Neural-network predictions for real and hypothetical materials (not calculations)

Task: estimate the ML-r2SCAN+D3 result for amorphous As28Sb8Ge5Te42Se17 (remark: a learned potential made the glass).
Answer: formation energy 0.0 eV/atom